Predictions of a model fitted to DFT:

As6 Ba1 O20 Zn3 in No. 2 was studied in ML-r²SCAN (remark: without LO-TO splitting), where its ω_max(Γ) equals 949 cm-1.
The (1 1 -2) surface of As1 P3 in No. 8 (from the bulk band edges) was studied in ML-HSE06, where its ionization energy equals 5.02 eV.